Machine-learning estimates, not calculations

With ML-r2SCAN+rVV10, we obtain for WC (10-10) grown on RbAgO (110) (remark: this method failed a lab check: work of separation) an ideal work of separation (W_sep) of 0.61 J/m².

With ML-r2SCAN+rVV10, we obtain for Pm-3m MgPd(111) on P63/mmc WSe2(0001) (remark: this method failed a lab check: work of separation) an ideal work of separation (W_sep) of 0.88 J/m².

With ML-r2SCAN+rVV10, we obtain for MgPd (100) grown on Pt (110) an ideal work of separation (W_sep) of 4.09 J/m².

With ML-r2SCAN+rVV10, we obtain for MgSe (100) grown on NbBO4 (110) an ideal work of separation (W_sep) of 0.45 J/m².

Calculations on P63/mmc Sr(10-10) on Pm-3n V3Sn(100) with ML-r2SCAN+rVV10 yield an ideal work of separation (W_sep) of 1.83 J/m².

Calculations on LaZn5 (0001) grown on Pd2Si (11-21) with ML-r2SCAN+rVV10 yield an ideal work of separation (W_sep) of 2.82 J/m².

With ML-r2SCAN+rVV10, we obtain for K3Sb (0001) grown on MgGeP2 (100) an ideal work of separation (W_sep) of 0.9 J/m².

With ML-r2SCAN+rVV10, we obtain for Mo2C (010) grown on Nb4O5 (100) an ideal work of separation (W_sep) of 4.33 J/m².

With ML-r2SCAN+rVV10, we obtain for Fm-3m Cu(111) on Pm-3m LaPb3(111) an ideal work of separation (W_sep) of 2.04 J/m².

With ML-r2SCAN+rVV10, we obtain for InGaO3 (0001) grown on K2SiF6 (111) an ideal work of separation (W_sep) of 0.19 J/m².

Calculations on Sr(001) on CaTiO3(100) (orthorhombic perovskite structure) with ML-r2SCAN+rVV10 (remark: this method failed a lab check: a work of adhesion's change between two substrates) yield a separation work of 0.97 J/m².

With ML-r2SCAN+rVV10, we obtain for BaCu4S3 (011) grown on Tb2O2Te (103) an ideal work of separation (W_sep) of 1.02 J/m².

With ML-r2SCAN+rVV10, we obtain for Im-3m Li(110) on P63/mmc BaNiO3(10-10) (remark: this method failed a lab check: work of separation) an ideal work of separation (W_sep) of 2.53 J/m².

Calculations on HoHg (100) grown on ZnGa2Te4 (100) with ML-r2SCAN+rVV10 (remark: this method failed a lab check: work of separation) yield an ideal work of separation (W_sep) of 2.03 J/m².

Calculations on Pnma PtSi(100) on Fm-3m TbN(100) with ML-r2SCAN+rVV10 (remark: this method failed a lab check: work of separation) yield an ideal work of separation (W_sep) of 2.52 J/m².

With ML-r2SCAN+rVV10, we obtain for LaBO3 (101) grown on NiSi3P4 (100) an ideal work of separation (W_sep) of 0.61 J/m².